Machine-learning estimates, not calculations

According to ML-r2SCAN+rVV10, a P-3m1 Ti<sub>2</sub>O(01-11)/P4/mmm TiAl(101) stack has an interface separation energy of 3.19 J/m^2.